Estimated by a model fitted to DFT

{"compound": "MgO", "system": "Cl on the O site adjacent to K on the Mg site", "method": "surrogate DFT-HSE06", "remark": "shallow levels aren't counted", "charge-state transition level (+2/+1) referenced to the VBM [eV]": 0.27}
{"compound": "HfO₂", "space_group": "Pca2₁", "system": "Na on the Hf site adjacent to the O self-interstitial", "method": "ML-predicted DFT-HSE06", "remark": "shallow levels aren't counted", "charge-state transition level (+1/0) referenced to the VBM [eV]": 1.15}